Estimated by a model fitted to DFT

| Crystal | Theory | Remark | Work of separation [J/m²] |
|---|---|---|---|
| Pb(001) coating on α-cristobalite-type SiO<sub>2</sub>(001) | ML-r²SCAN+rVV10 | this method failed a lab check: a work of adhesion's change between two substrates | 0.8 |
| Pm-3m HoRh(100) covered by Im-3m Li(110) | ML-r²SCAN+rVV10 | - | 2.4 |
| Pnnm CrB<sub>4</sub>(100) covered by Fm-3m Ni(100) | ML-r²SCAN+rVV10 | - | 5.1 |
| P4/nmm InBi(001) covered by P6/mmm HfB<sub>2</sub>(10-11) | ML-r²SCAN+rVV10 | - | 1.1 |